ML estimates for known or invented materials (not simulated directly).

compound & method & estimated bandgap of the second layer [eV] \\
\hline
In0.4375Ga0.5625As0.5625P0.4375/AlAs on In0.3125Ga0.6875As(110) & ML-HSE06 with spin–orbit coupling & 1.90 \\
interface of GaAs$_{1-x}$Sb$_x$ (x = 0.4375) with In$_x$Ga$_{1-x}$P (x = 0.375), pseudomorphic on Al$_{0.25}$Ga$_{0.75}$As(001) & ML-HSE06 with spin–orbit coupling & 1.96 \\
interface of In$_{0.25}$Ga$_{0.75}$As$_{0.25}$P$_{0.75}$ with MgS$_{0.3125}$Se$_{0.5625}$Te$_{0.125}$, pseudomorphic on GaAs(110) & ML-HSE06 with spin–orbit coupling & 2.87 \\
AlAs0.875Sb0.125/In0.5625Al0.4375As0.3125P0.6875 on GaAs(001) & ML-HSE06 with spin–orbit coupling & 2.00 \\
interface of In$_x$Ga$_{1-x}$As (x = 0.375) with In$_{0.5}$Ga$_{0.5}$As$_{0.9375}$P$_{0.0625}$, pseudomorphic on GaAs(001) & ML-HSE06 with spin–orbit coupling & 0.83 \\
interface of ZnTe with In$_{0.0625}$Al$_{0.9375}$As$_{0.6875}$P$_{0.3125}$, pseudomorphic on GaAs(001) & ML-HSE06 with spin–orbit coupling & 2.05 \\
interface of In$_{0.375}$Al$_{0.625}$As$_{0.9375}$Sb$_{0.0625}$ with In$_{0.1875}$Ga$_{0.8125}$As$_{0.9375}$Sb$_{0.0625}$, pseudomorphic on InP(001) & ML-HSE06 with spin–orbit coupling & 0.555 \\
In0.375Ga0.625As/InAs0.3125P0.6875 on GaAs0.5P0.5(110) & ML-HSE06 with spin–orbit coupling & 0.88 \\
interface of InP with ZnSe, pseudomorphic on Ge(110) & ML-HSE06 with spin–orbit coupling & 2.34 \\
interface of In$_x$Ga$_{1-x}$P (x = 0.5) with In$_{0.8125}$Al$_{0.1875}$As$_{0.3125}$P$_{0.6875}$, pseudomorphic on GaAs(001) & ML-HSE06 with spin–orbit coupling & 1.49 \\
interface of Ge with In$_{0.1875}$Al$_{0.375}$Ga$_{0.4375}$As$_{0.75}$Sb$_{0.25}$, pseudomorphic on GaAs(001) & ML-HSE06 with spin–orbit coupling & 1.24 \\
interface of Si$_{1-x}$Ge$_x$ (x = 0.15625) with Si$_{1-x}$Ge$_x$ (x = 0.1875), pseudomorphic on MgS$_{0.9375}$Te$_{0.0625}$(110) & ML-HSE06 with spin–orbit coupling & 0.73 \\